ML-r2SCAN+rVV10 gives Fd-3m YPt2(100) on P42/mcm AgTaF6(001) (remark: this method failed a lab check) a work per unit area to separate the interface into two free surfaces of 2.26 J/m^2. ML-r²SCAN gives In12RaBa2Se21 [Pc, #7] an orientation-averaged linear expansion coefficient α(300 K) of 12.0 ppm/K. ML-r2SCAN+rVV10 with HSE06 band edges predicts that an A15 Nb3Te(110)/tetragonal lead titanate (100) stack, lattice match 2 (remark: this method failed a lab check) has an n-type Schottky barrier height of 0.33 eV. ML-GGA-PBEsol gives Rh2MgB2 [P4/mbm, #127] a G of 98 GPa.